Surrogate-model predictions

Compound	Space group	System	Method	Remark	Result
4H-SiC	P63mc	Si_C–Cu_i	ML-estimated HSE06	shallow levels aren't counted	E(2+/+) - E_VBM 0.05 eV
CuAu-I ordered In0.5Ga0.5As	P-4m2	C_In–Sn_In, ordered alloy structure	ML-estimated HSE06	shallow levels aren't counted	E(+/0) - E_VBM 0.6 eV
zinc-blende InP	F-43m	B on In's site next to interstitial C	estimated HSE06	shallow levels aren't counted	E(2+/+) - E_VBM 0.65 eV
m-HfO2	-	Lu_Hf–Se_O	ML-predicted HSE06	shallow levels aren't counted	E(+/−) - E_VBM 2.15 eV